Estimated by a model fitted to DFT

According to ML-hybrid DFT (HSE06), Sn incorporated on the B sublattice complexed with S incorporated on the As sublattice in c-boron monoarsenide (remark: shallow levels aren't counted) has a transition level (0/2+) below Ec of 0.95 eV.

According to ML-hybrid DFT (HSE06), Ga incorporated on the Mg sublattice complexed with C incorporated on the O sublattice in B1 magnesia (remark: shallow levels aren't counted) has a transition level (+/3+) below Ec of 4.74 eV.

According to ML-predicted hybrid DFT (HSE06), Sc incorporated on the Ga sublattice complexed with Cl incorporated on the As sublattice in zincblende gallium(III) arsenide (remark: shallow levels aren't counted) has a transition level (0/2+) below Ec of 0.43 eV.

According to estimated hybrid DFT (HSE06), O in an interstitial position complexed with N incorporated on the Ge sublattice in zincblende SiGe (space group F-43m) (ordered alloy structure) (remark: shallow levels aren't counted) has an acceptor level (-/0) below Ec of 0.42 eV.

According to ML-predicted hybrid DFT (HSE06), Fe on Al's site next to interstitial Be in θ-Al2O3 (space group C2/m) (remark: shallow levels aren't counted) has an acceptor level (-/0) below Ec of 0.61 eV.

At the surrogate hybrid DFT (HSE06) level, Mn incorporated on the Ga sublattice complexed with Mn incorporated on the Ga sublattice in wurtzite gallium(III) nitride (space group P63mc) (remark: shallow levels aren't counted) shows a donor level (0/+) below Ec of 2.35 eV.

At the surrogate hybrid DFT (HSE06) level, a W interstitial complexed with Zn incorporated on the W sublattice in 2H-tungsten(IV) selenide (remark: shallow levels aren't counted) shows a double acceptor level (2-/-) below Ec of 0.69 eV.

According to ML-estimated hybrid DFT (HSE06), Sr incorporated on the Hf sublattice complexed with As incorporated on the Hf sublattice in monoclinic hafnium dioxide (remark: shallow levels aren't counted) has a transition level (3-/-) below Ec of 1.89 eV.